# ML estimates for materials that may not exist

ML-r2SCAN+rVV10 gives Cs2Nb2Cu3Hg2S8 in P-4m2 an estimated band gap of 0.00 eV. ML-r2SCAN+rVV10 gives Sr4As2Te in I-42d an estimated band gap of 1.86 eV. ML-DFT (r2SCAN) gives Zn6Hg2Ge3C in P2_1/c, monoclinic an estimated band gap of 0.00 eV. ML-DFT (r2SCAN) predicts that Y5CdSnIrC3 in P-6m2, hexagonal has an estimated band gap of 0.00 eV. ML-DFT (r2SCAN) gives LiPt2Te2 in I-42m, tetragonal an estimated band gap of 0.00 eV. ML-r2SCAN+U gives HSrO2 in P2_1/c, monoclinic an estimated band gap of 4.15 eV. ML-DFT (r2SCAN) gives Be2Sc3BS8 in P-1, triclinic an estimated band gap of 1.49 eV. ML-r2SCAN+rVV10 gives Rb2La6Bi2Se17 in R-3, rhombohedral an estimated band gap of 0.95 eV. ML-DFT (r2SCAN) predicts that Mg4As3 in I-43d, cubic has an estimated band gap of 0.00 eV. ML-DFT (r2SCAN) gives YAu3O6 in P-1, triclinic an estimated band gap of 1.39 eV. ML-DFT (r2SCAN) predicts that Ca4LuYGa2O10 in P-1 has an estimated band gap of 3.96 eV. ML-DFT (r2SCAN) predicts that CsSb3O8 in C2/c, monoclinic has an estimated band gap of 2.59 eV.